At the ML-r2SCAN level, amorphous Hf77Mg17Sr6 oxide (remark: a learned potential made the glass) shows a total dielectric constant (electronic + ionic) of 17.7.
At the ML-r2SCAN level, amorphous Mo61Hf27Si12 oxynitride with 40% N (remark: a learned potential made the glass) shows a total dielectric constant (electronic + ionic) of 19.8.
According to ML-r2SCAN, amorphous Al46Hf28Zr26 oxynitride with 20% N (remark: a learned potential made the glass) has a total dielectric constant (electronic + ionic) of 17.0.
According to ML-r2SCAN, amorphous tin magnesium aluminum gallium oxide (Sn0.48Mg0.19Al0.19Ga0.14O1.645) (remark: a learned potential made the glass) has a total dielectric constant (electronic + ionic) of 12.6.